# Estimates from a network trained on simulations for materials that may not exist (not first-principles results)

PbRhPt4 [Cmmm]; ML-r2SCAN meta-GGA; stiffness coefficient c33 286 GPa
Ba2Al3S3 [C2]; ML-r2SCAN+rVV10; stiffness coefficient c33 81 GPa
triclinic Sr13Pd2 [P-1, triclinic]; ML-r2SCAN meta-GGA; stiffness coefficient c33 26 GPa
tetragonal Y4PtIn3 [P4/mmm, tetragonal]; ML-r2SCAN meta-GGA; stiffness coefficient c33 87 GPa
tetragonal La2Ru2GeSi [P4mm, tetragonal]; ML-r2SCAN meta-GGA; stiffness coefficient c33 67 GPa
BaNa2GeTeS3 [P1]; ML-r2SCAN+rVV10; stiffness coefficient c33 47 GPa
tetragonal ScTiZn4Cd8Fe2 [P4/mmm, tetragonal]; ML-r2SCAN meta-GGA; stiffness coefficient c33 107 GPa
orthorhombic ErRhIn2 [Cmcm, orthorhombic]; ML-r2SCAN meta-GGA; stiffness coefficient c33 119 GPa